Estimated by a model fitted to DFT

crystal & functional & remark & result \\
\hline
perovskite Ti$_3$AlN(110)/orthorhombic KO(110) & ML-predicted r²SCAN+rVV10 & this method failed a lab check: work of separation & work of separation per unit area 3.3 J m-2 \\
ferroelectric orthorhombic HfO$_2$(110)/wurtzite CuI(11$\bar{2}$0) & ML-predicted r²SCAN+rVV10 & - & work of separation per unit area 0.61 J m-2 \\
hexagonal Tb(0001)/tetragonal CoSn$_2$(101) & ML-predicted r²SCAN+rVV10 & - & work of separation per unit area 2.86 J m-2 \\
C2/m Ni3Sn4(100) on Fm-3m Rh(111) & ML-predicted r²SCAN+rVV10 & - & work of separation per unit area 3.27 J m-2 \\
tetragonal FeF$_2$(101)/orthorhombic GeSe(100) & ML-predicted r²SCAN+rVV10 & - & work of separation per unit area 0.44 J m-2 \\
rhombohedral KLuS$_2$(10$\bar{1}$4)/tetragonal InGaAs$_2$(112) [zincblende (110)] & ML-predicted r²SCAN+rVV10 & - & work of separation per unit area 0.55 J m-2 \\
rock-salt MgO(100)/rhombohedral KDyS$_2$(10$\bar{1}$4) & ML-predicted r²SCAN+rVV10 & - & work of separation per unit area 0.55 J m-2 \\
tetragonal AlGaAs$_2$(100) [zincblende (110)]/cubic MgAl$_2$O$_4$(110) & ML-predicted r²SCAN+rVV10 & - & work of separation per unit area 1.59 J m-2 \\
L21 Co$_2$FeAl(110)/monoclinic Pd$_5$B$_2$(100) & ML-predicted r²SCAN+rVV10 & - & work of separation per unit area 3.59 J m-2 \\
La(001)–NbC(001) interface & ML-predicted r²SCAN+rVV10 & this method has passed no lab check, and failed one on pairs that react & interface separation energy 2.22 J m-2 \\
R-3m Pt3Te4(0001) on Pa-3 PtP2(100) & ML-predicted r²SCAN+rVV10 & this method failed a lab check: work of separation & work of separation per unit area 0.81 J m-2 \\
Fm-3m Li2O(111) on Fm-3m KI(100) & ML-predicted r²SCAN+rVV10 & - & work of separation per unit area 0.22 J m-2 \\
orthorhombic PdF$_4$(100)/cubic ZrO$_2$(111) & ML-predicted r²SCAN+rVV10 & - & work of separation per unit area 1.71 J m-2 \\
tetragonal CoSn$_2$(101)/cubic ZrRu(111) & ML-predicted r²SCAN+rVV10 & - & work of separation per unit area 3.47 J m-2 \\
tetragonal V$_8$N(100)/rhombohedral GeTe(11$\bar{2}$0) & ML-predicted r²SCAN+rVV10 & this method failed a lab check: work of separation & work of separation per unit area 2.99 J m-2 \\
tetragonal Cr$_5$B$_3$(101)/tetragonal Bi$_2$O$_2$Se(103) & ML-predicted r²SCAN+rVV10 & this method failed a lab check: work of separation & work of separation per unit area 2.47 J m-2 \\
rhombohedral CaCN$_2$(01$\bar{1}$2)/monoclinic Sr$_2$B$_2$O$_5$(101) & ML-predicted r²SCAN+rVV10 & - & work of separation per unit area 0.74 J m-2 \\
cubic PtAl(111)/cubic RhSi(111) & ML-predicted r²SCAN+rVV10 & - & work of separation per unit area 4.34 J m-2 \\
hexagonal La(0001)/cubic SrTl(111) & ML-predicted r²SCAN+rVV10 & - & work of separation per unit area 1.59 J m-2 \\
hexagonal CdS(10$\bar{1}$0)/orthorhombic InPO$_4$(010) & ML-predicted r²SCAN+rVV10 & - & work of separation per unit area 0.61 J m-2 \\
tetragonal MgAs$_4$(100)/ilmenite-type CaSnO$_3$(10$\bar{1}$4) & ML-predicted r²SCAN+rVV10 & - & work of separation per unit area 0.63 J m-2 \\
cubic Ca(110)/cubic PdCu$_3$(100) & ML-predicted r²SCAN+rVV10 & - & work of separation per unit area 2.37 J m-2 \\
cubic Mo$_3$Si(111)/tetragonal MnAl(001) & ML-predicted r²SCAN+rVV10 & - & work of separation per unit area 4.37 J m-2 \\
P63/mmc Os(0001) on P-3m1 ZrTe2(0001) & ML-predicted r²SCAN+rVV10 & - & work of separation per unit area 1.21 J m-2 \\
cubic AuZn(110)/tetragonal InGaSb$_2$(100) [zincblende (110)] & ML-predicted r²SCAN+rVV10 & this method failed a lab check: work of separation & work of separation per unit area 1.2 J m-2 \\
bcc Li(100)/MAX-phase Ti$_2$AlN(0001) & ML-predicted r²SCAN+rVV10 & - & work of separation per unit area 2.05 J m-2 \\
hexagonal Hf$_5$Si$_3$(10$\bar{1}$0)/rutile RuO$_2$(100) & ML-predicted r²SCAN+rVV10 & - & work of separation per unit area 5.61 J m-2 \\
tetragonal Zr$_5$Te$_4$(110)/monoclinic Pd$_7$Se$_2$(001) & ML-predicted r²SCAN+rVV10 & - & work of separation per unit area 1.82 J m-2 \\
Zn(0001) on BN(0001) (layered boron nitride structure) & ML-predicted r²SCAN+rVV10 & this method failed its lab check & interface separation energy 0.3 J m-2 \\
CuPd(110)–OsB$_2$(210) interface & ML-predicted r²SCAN+rVV10 & this method has passed no lab check, and failed one on pairs that react & interface separation energy 3.28 J m-2 \\
hexagonal YGa$_2$(10$\bar{1}$1)/orthorhombic ScGe(010) & ML-predicted r²SCAN+rVV10 & - & work of separation per unit area 1.86 J m-2 \\
tetragonal NbP(101)/hexagonal Pt$_2$B(0001) & ML-predicted r²SCAN+rVV10 & - & work of separation per unit area 3.43 J m-2 \\